compound, symmetry, theory, result
orthorhombic Ca2PtCu, Pmc21, ML-r2SCAN, mean sound speed 2.4 km/s
rhombohedral Zr2V3Sn2, R3m, ML-r2SCAN, states at Fermi level with spin-orbit coupling 0.48 per eV per atom